Machine-learning estimates, not calculations

[estimated HSE06] 4H-SiC, single Ba atom replacing Si in the first coordination shell of the Cl-on-C substitution: binding energy (positive if they attract) (between neutral defects) = 4.7 eV
[ML-estimated HSE06] litharge-type SnO, nearest-neighbor pair of silicon in place of one oxygen atom and sodium in place of one tin atom: binding energy (positive if they attract) (Na_Sn(-1) + Si_O(+4) + 2 h⁺ → Na_Sn–Si_O(+5)) = 2.73 eV
[estimated HSE06] wurtzite GaN, Mn on the Ga site paired with an extra, interstitial Ni atom: binding energy of the +1 complex = 0.91 eV
[ML-estimated HSE06] monoclinic HfO2 in P21/c, extra C atom between lattice sites adjacent to the P-on-Hf substitution: binding energy (positive if they attract) (between neutral defects) = 3.05 eV
[estimated HSE06] sapphire (Al2O3), Nb replacing an Al atom beside Mg in place of one Al atom: binding energy for all-neutral constituents = 4.94 eV
[ML-estimated HSE06] bixbyite Sc2O3, As substituting for O next to N replacing an O atom: binding energy of the +7 complex = -0.41 eV
[surrogate HSE06] InGaZnO4 in P2/m, nearest-neighbor pair of a S_O substitution and aluminum substituting for zinc, an ordered alloy: complex binding energy for total charge +1 = -0.15 eV
[estimated HSE06] silicon, Pt on Si's site next to interstitial Ni: binding energy (positive if they attract) (Pt_Si(-1) + Ni_i(0) → Pt_Si–Ni_i(-1)) = 0.55 eV
[ML-predicted HSE06] h-BN, O in place of one N atom paired with a Co interstitial: E_B (neutral) = 1.86 eV
[ML-HSE06] c-In2O3, extra Mn atom between lattice sites next to the Ca_In substitutional defect: binding energy (positive if they attract) (Ca_In(-1) + Mn_i(+2) → Ca_In–Mn_i(+1)) = 1.25 eV
[ML-predicted HSE06] C in Fd-3m, vacancy on the C sublattice with the Cu_C substitutional defect as its nearest neighbour: fixed-charge binding energy for Cu_C(0) + v_C(+1) → Cu_C–v_C(+1) = 7.43 eV
[estimated HSE06] ZB GaAs, Nb atom occupying a Ga site beside In at a Ga site: equilibrium binding energy at mid-gap = 0.05 eV
[surrogate HSE06] β-Ga2O3, sulfur in place of one oxygen atom next to tellurium on the oxygen site: energy released by the reaction S_O(0) + Te_O(0) → S_O–Te_O(0) = 0.2 eV
[ML-predicted HSE06] zinc-blende SiGe, complex of a S_Ge substitution and an O atom at an interstitial site, an ordered alloy: defect-pair binding energy for S_Ge(+2) + O_i(0) → S_Ge–O_i(+2) = 0.38 eV
[ML-estimated HSE06] zircon, ZrSiO4, Zn on Zr's site next to a vacancy of O: neutral binding energy = 6.87 eV
[ML-predicted HSE06] zinc-blende GaP, N occupying one P site adjacent to Cl substituting for P: binding energy of the neutral pair = 0.36 eV
[surrogate HSE06] rhombohedral LaAlO3 in R-3c, Hf_Al-Ti_Al complex: binding energy (positive if they attract) (Fermi level at mid-gap) = -0.04 eV
[ML-HSE06] Si2N2O in Cmc21, Ti on the Si sublattice adjacent to a single C atom replacing N: energy gain upon C_N(-1) + Ti_Si(-2) → C_N–Ti_Si(-3) = -1.59 eV
[ML-predicted HSE06] zinc-blende AlAs, extra, interstitial hydrogen atom paired with an extra, interstitial nitrogen atom: binding energy at E_F = the valence band's top = 0.45 eV
[surrogate HSE06] Ge-I, Zn on Ge's site next to interstitial Cl: neutral-state association energy = 1.66 eV
[estimated HSE06] wurtzite AlN, nearest-neighbour pair of substitutional Nb on the Al site and substitutional In on the Al site: fixed-charge binding energy (q = -1) = 0.22 eV
[ML-predicted HSE06] wurtzite BeO in P63mc, K_Be-N_i complex: binding energy (positive if they attract) (Fermi level at the conduction band's bottom) = -0.57 eV
[ML-predicted HSE06] α-quartz SiO2, complex of an extra, interstitial Li atom and an extra, interstitial N atom: pair binding energy (Li_i(+1) + N_i(-1) → Li_i–N_i(0)) = 1.95 eV
[ML-HSE06] zinc-blende InP, indium vacancy next to an extra, interstitial nickel atom: binding energy of the -2 complex = 1.54 eV